Estimated by a model fitted to DFT

Calculations on As replacing O neighboring a vacant Hf site in o-hafnium dioxide (space group Pca21) with surrogate HSE06 (remark: shallow levels aren't counted) yield a trap level E_t − E_v (+/-) of 2.67 eV.

With ML-predicted HSE06, we obtain for Mn replacing Ga neighboring Mn replacing Ga in monoclinic gallia (remark: shallow levels aren't counted) a trap level E_t − E_v (0/-) of 2.8 eV.

Calculations on interstitial Na neighboring interstitial Ni in alpha-aluminium oxide (space group R-3c) with estimated HSE06 (remark: shallow levels aren't counted) yield a trap level E_t − E_v (0/-) of 7.48 eV.

With ML-estimated HSE06, we obtain for Ba replacing Mg neighboring interstitial Cl in magnesia (remark: shallow levels aren't counted) a trap level E_t − E_v (2+/+) of 0.26 eV.